Output of a DFT surrogate for possibly hypothetical materials (not calculations).

Q: What does ML-r2SCAN+rVV10 give for a tetragonal Mo2B(101)/cubic CaTe(100) stack (remark: this method failed a lab check)?
A: The work of separation is 1.49 J/m2.

Q: What does ML-r2SCAN+rVV10 give for Fm-3m CdF2(110) on 4H SiC(11-20) (remark: this method failed a lab check)?
A: The work of separation is 2.21 J/m2.